We used a machine-learned model to estimate what the named method would give for every value below; these are not calculations or measurements. Some random noise has been added.

Q: What is the ML-estimated HSE06 binding energy (neutral pair relative to its separate neutral parts, positive if bound) for the C_Si substitutional defect and Cr substituting for Si in adjacent positions in the silicon lattice? A: 0.7 eV.
Using ML-estimated HSE06, we find that the binding energy (neutral pair relative to its separate neutral parts, positive if bound) for a single Nb interstitial adjacent to a single N atom replacing Si in SiGe is 2.41 eV.
This section concerns the Si monovacancy adjacent to substitutional Zr on the Si site in SiGe, ordered as zinc blende (the real alloy is random), whose binding energy (energy released when two neutral defects form a neutral pair) in ML-estimated HSE06 is 3.15 eV.
The ML-estimated HSE06 number for the defect-defect binding energy of a substitutional Pd atom directly beside one O atom in an interstitial position in Si (remark: all defects neutral) is 0.3 eV.
Within ML-estimated HSE06, the pair stabilization energy (energy saved by combining two neutral defects into a neutral complex) for the nearest-neighbour pair of Li occupying one Ge site and S occupying one Si site in SiGe, ordered as zinc blende (the real alloy is random) comes to 3.10 eV.
Note that the ML-estimated HSE06 binding energy for a complex of a single F interstitial and one Y atom in place of a host Si atom at nearest-neighbour separation in SiGe (F-43m) (remark: all defects neutral) is 1.8 eV.
With the ML-estimated HSE06 functional, the complex binding energy (sum of the two neutral formation energies minus that of the neutral pair) for the nearest-neighbour pair of C occupying one Ge site and W on the Si sublattice in SiGe (F-43m) works out to about 1.3 eV.
For a monovacancy with three Al substituted in its first shell in silicon after capturing the vanadium interstitial (remark: all defects neutral), ML-estimated HSE06 gives the interstitial-to-cluster binding energy as about 2.1 eV.
Here the total neutral-cluster binding energy for the vacancy-dopant cluster As3SnV in Ge is given by ML-estimated HSE06 as about 5.12 eV.
Our ML-estimated HSE06 estimate of the neutral binding energy (referenced to the two isolated neutral defects, positive if pairing is favoured) for the S_Ge substitutional defect adjacent to the Cr_Si substitutional defect in SiGe, ordered as zinc blende (the real alloy is random) is about 2.4 eV.
With exchange and correlation described by ML-estimated HSE06, the pair binding energy (neutral charge states, negative if unbound) for Cu substituting for Si in the first coordination shell of the Ti-on-Si substitution in silicon is 1.1 eV.
Result for the first-neighbour pair formed by a single Na atom replacing Si and Re on a host lattice site in silicon, ML-estimated HSE06 level, binding energy (drop in energy from two distant neutral defects to one neutral pair): about 1.75 eV.
As for the 1NN complex of a single Ag atom replacing Ge with one S atom in an interstitial position in Ge (Fd-3m), the pair binding strength (energy by which the neutral pair lies below its separate neutral constituents) with ML-estimated HSE06 comes out at about 0.8 eV.
If you need the neutral binding energy (referenced to the two isolated neutral defects, positive if pairing is favoured) for a pair of adjacent defects in SiGe (F-43m) comprising a single Be atom replacing Si and substitutional H on the Ge site, ML-estimated HSE06 gives 0.8 eV.
The ML-estimated HSE06 functional places the total binding energy (fully separated minus clustered, neutral charge states throughout) for the Se3V complex in silicon at about 8.1 eV.
For a single Zn3SeV defect in Ge (Fd-3m) (remark: all defects neutral), we find the ML-estimated HSE06 cumulative binding energy to be 5.0 eV.
ML-estimated HSE06 puts the pair binding energy (neutral charge states, negative if unbound) for the 1NN complex of the Sr_Si substitutional defect with Zn occupying one Si site in silicon at 1.59 eV.
The table lists the ML-estimated HSE06 full dissociation energy (cost of separating the cluster into a vacancy and individual dopants, all neutral) for a vacancy with two Zn and one C on neighbouring lattice sites in Si (Fd-3m) as about 3.64 eV.
